Estimated by a model fitted to DFT

β-Ga2O3, B on Ga's site next to Mg on Ga's site; ML-HSE06; complex binding energy for total charge +1: 0.58 eV
β-Si3N4 (space group P63/m), Na-on-Si substitution immediately neighbouring a single Si vacancy; ML-HSE06; charge-conserving binding energy for Na_Si(-1) + v_Si(0) → Na_Si–v_Si(-1): 2.92 eV
4H-SiC, Bi replacing a Si atom next to Ge on the Si site; ML-estimated HSE06 (remark: shallow levels aren't counted); ε(+1/-1) measured down from the conduction band edge: 0.71 eV
rock-salt MgO, first-neighbour pair formed by the Hf-on-Mg substitution and one La atom in place of a host Mg atom; ML-estimated HSE06; pair binding energy at total charge 0: 0.66 eV
HfZrO4 (space group Pc), nitrogen migration by the interstitial mechanism, ordered ferroelectric, charge -1; surrogate r2SCAN; migration enthalpy: 0.99 eV
wurtzite GaN, single As atom replacing Ga directly beside S substituting for N; estimated HSE06 (remark: shallow levels aren't counted); thermodynamic +3/+1 level above the valence band: 1.58 eV
rhombohedral LaAlO3, nearest-neighbor pair of a vacant La site and a Nb_La substitution; ML-predicted HSE06; binding energy associated with Nb_La(+2) + v_La(0) → Nb_La–v_La(+2): 0.54 eV
bixbyite In2O3, 1NN complex of the Cl_O substitutional defect with Re substituting for In; ML-predicted HSE06 (remark: shallow levels aren't counted); +2/+1 ionization level above the VBM: 2.49 eV